{"compound": "Rb2MnF6", "space_group": "Fm-3m", "method": "ML-r2SCAN+U+rVV10", "phonon free energy at 100 K [meV per atom]": 44}
{"compound": "Bi2 Cr1 O6 Sc1", "space_group": "R3, no. 146", "method": "ML-r2SCAN+U", "elastic tensor component C13 [GPa]": 74}
{"compound": "Al4 La1 Ni2 Zn1", "space_group": "Immm, no. 71", "method": "ML-r2SCAN", "resistivity–mean free path product along the worst axis [×10⁻¹⁶ Ω m²]": 21}
{"compound": "Ag3 Nb1 S4", "space_group": "P-43m, no. 215", "method": "ML-r2SCAN+rVV10 and r2SCAN", "highest electromechanical coupling k² in the thickness-shear mode [%]": 1}